Estimates for ideal, clean interfaces

With ML-r2SCAN+rVV10, we obtain for F-43m AlSb (111)A with a Fm-3m Au (100) overlayer (remark: this method failed a lab check: work of separation) a work of separation per unit area of 1.77 J/m^2.
With ML-r2SCAN+rVV10, we obtain for P41212 Ti5Si4 (001) with a P-62m TaN (11-20) overlayer a work of separation per unit area of 3.29 J/m^2.
Calculations on Pm-3m HoRh (111) with a P63/mmc Ru (0001) overlayer with ML-r2SCAN+rVV10 yield a work of separation per unit area of 3.81 J/m^2.
With ML-r2SCAN+rVV10, we obtain for P21/m TiS3 (001) with a P4mm BaTiO3 (110) overlayer a work of separation per unit area of 0.33 J/m^2.
With ML-r2SCAN+rVV10, we obtain for Fm-3m HfC(100) on P6/mmm NbAu2(11-20) a work of separation per unit area of 2.65 J/m^2.
Calculations on Fm-3m Ir (111) with a C2/m CuAl (001) overlayer with ML-r2SCAN+rVV10 yield a work of separation per unit area of 4.44 J/m^2.
With ML-r2SCAN+rVV10, we obtain for Pm-3n V3Si(110) on P4/mbm Mo3B2(100) a work of separation per unit area of 5.8 J/m^2.
With ML-r2SCAN+rVV10, we obtain for R-3m KDyS2 (10-14) with a F-43m InAs (110) overlayer a work of separation per unit area of 0.47 J/m^2.
Calculations on In(101) on AlF3(01−12) (rhombohedral trifluoride structure) with ML-r2SCAN+rVV10 (remark: this method failed a lab check: a work of adhesion's change between two substrates) yield an interface separation energy of 0.26 J/m^2.
With ML-r2SCAN+rVV10, we obtain for P63/mmc Sc2O2S (0001) with a P-3m1 HfTe2 (0001) overlayer (remark: this method failed a lab check: work of separation) a work of separation per unit area of 0.28 J/m^2.
Calculations on I4/mmm Ba2ZrO4(110) on Cmc21 Zn2PN3(100) with ML-r2SCAN+rVV10 yield a work of separation per unit area of 0.95 J/m^2.
Calculations on Fm-3m CoSi2 (111) with an Imm2 Cu2GeTe3 (101) overlayer with ML-r2SCAN+rVV10 yield a work of separation per unit area of 1.57 J/m^2.
Calculations on P42/ncm AuBr (001) with a P6/mmm NdGa2 (10-12) overlayer with ML-r2SCAN+rVV10 (remark: this method failed a lab check: work of separation) yield a work of separation per unit area of 1.61 J/m^2.
With ML-r2SCAN+rVV10, we obtain for P6/mmm YSi2 (10-11) with a C2 Ni5Ge3 (110) overlayer a work of separation per unit area of 2.58 J/m^2.
Calculations on P63/mmc ZrNi3(10-10) on Fm-3m HfC(100) with ML-r2SCAN+rVV10 yield a work of separation per unit area of 3.04 J/m^2.
Calculations on I4/mcm Ta2Ni (211) with a Fddd TiSi2 (111) overlayer with ML-r2SCAN+rVV10 yield a work of separation per unit area of 4.65 J/m^2.